Surrogate-model predictions

ML-estimated HSE06 run on monoclinic HfO2, W_Hf-Mn_i complex finished: charge-neutral pair binding energy = 0.54 eV
ML-predicted HSE06 run on Al2O3 (space group C2/m), +3 state of the interstitial As atom, θ-phase finished: diffusion barrier = 1.14 eV
ML-estimated HSE06 run on 4H-SiC, nearest-neighbor pair of a nitrogen atom at an interstitial site and tin substituting for silicon finished: binding energy when E_F lies at mid-gap = -0.21 eV
ML-estimated HSE06 run on wurtzite AlN (space group P63mc), nearest-neighbor pair of a C interstitial and Hf at an Al site finished: binding energy (positive if they attract) (Hf_Al(+1) + C_i(+1) → Hf_Al–C_i(+2)) = -0.11 eV